These calculated values have been blurred a little, so none is exact

{"formula": "InGaZnO4", "sg": "P2/m", "case": "complex of Mg in place of one Zn atom and W in place of one In atom, an ordered alloy", "xc": "approximate HSE06", "energy released by the reaction Mg_Zn(0) + W_In(+2) → Mg_Zn–W_In(+2) [eV]": -0.09}
{"formula": "monoclinic ZrO2", "case": "Ca on Zr's site next to F on O's site", "xc": "approximate HSE06", "remark": "the host may rearrange around Ca_Zr–F_O(+1); the host may rearrange around Ca_Zr(0)", "association energy for Ca_Zr(0) + F_O(+1) → Ca_Zr–F_O(+1) [eV]": 0.73}
{"formula": "anatase TiO2", "case": "complex of substitutional Al on the Ti sublattice and Y at a Ti site", "xc": "approximate HSE06", "remark": "the host may rearrange around Al_Ti–Y_Ti(+1); a lower state of Al_Ti–Y_Ti(+1) may be missing; the host may rearrange around Y_Ti(+1)", "fixed-charge binding energy (q = +1) [eV]": 0.74}
{"formula": "4H-SiC", "case": "B_Si-Cl_C pair", "xc": "approximate HSE06", "binding energy (positive if they attract) (between neutral defects) [eV]": 4.4}